Properties predicted by machine learning for materials that may not exist

AlPSe4 in I-4, (101) surface plane by ML-r²SCAN -> adsorption energy of O by r2SCAN 0.6 eV
YMo16O44 in P1 by ML-r²SCAN+U -> estimated band gap 0.9 eV
In4B in R-3m by ML-r²SCAN -> phonon-limited resistivity at 300 K 16 μΩ cm
MgNb2O4 in P21 by ML-r²SCAN -> static dielectric constant 13
Ti5FeRh4 in P4/mmm by ML-r²SCAN -> plasma frequency 4.4 eV
film of Fm-3m LaS(100) on C2/m Ca3V2O8(11-2) by ML-r²SCAN+rVV10 with HSE06 band edges (remark: this method failed a lab check) -> electron barrier 0.5 eV
rhombohedral MoB2-type MoB2(10−14)–Bi(0001) interface by ML-r²SCAN+rVV10 (remark: this method failed a lab check) -> work of separation 1.2 J/m²
Cs3Sc2Cl9 in R-3c by ML-r²SCAN+rVV10 -> hole mass 3.0 m_e
P21/c Ca3WO6(10-1) deposited on Fm-3m TiN(100) by ML-r²SCAN+rVV10 (remark: this method failed a lab check) -> work of separation 1.7 J/m²
ReRh/a-Al2O3 gate stack, with 7 O/nm² at the interface by ML-r²SCAN (remark: a learned potential made the glass) -> unrelaxed work of separation 1.6 J/m²
Mn4P6N12S in I-43m by ML-r²SCAN -> hole mass 5 m_e
Cs2TiTeSe2 in Cmcm by ML-r²SCAN+rVV10 -> formation energy -1.4 eV/atom
Li2PbSiTe4 in I-42m, (101) surface plane by ML-r²SCAN+rVV10 -> ionization energy 5.0 eV
Ag2RbI3 in Immm by ML-r²SCAN+rVV10 -> mean electron effective mass 0.3 m_e
LaGdLu2O6 in Pm by ML-r²SCANh -> static dielectric constant 28
amorphous C34Si30N21B15 at 2.286 g/cm³ by ML-r²SCAN+rVV10 (remark: a learned potential made the glass) -> Young's modulus 182 GPa
Fm-3m Li2O(111) on F-43m InAs(110) by ML-r²SCAN+rVV10 with HSE06 band edges -> valence offset (film less substrate) -1.1 eV
SrMgOS in Pmmm by ML-r²SCAN+rVV10 -> bulk modulus 75 GPa
AlNbI8 in C2/m, (11-1) surface plane by ML-r²SCAN+U -> surface energy 0.0 J/m2
C5H13KN2O9Te2 in P-1 by ML-r²SCAN+rVV10 -> mean electron effective mass 4 m_e
beta-triboron silicide, interstitial iron atom by an ML model of the study of a defect (r²SCAN, against HSE06's band edges) (remark: further charges may be stable) -> defect's formation energy in mid-gap, under the growth that favours it 2.0 eV
Ti39H28N33 glass (density 2.744 g/cm³) by ML-r²SCAN+rVV10 (remark: a learned potential made the glass) -> Young's modulus 267 GPa
Nb2S5 in Cmcm, (021) surface plane by ML-r²SCAN -> surface energy 0.1 J/m2
InxGa1−xP (x = 0.5)/AlxGa1−xAs (x = 0.625) heterojunction grown on AlAs0.5P0.5(001) by ML-HSE06+SOC (remark: this method failed a lab check) -> electron barrier from the first layer into the second 0.0 eV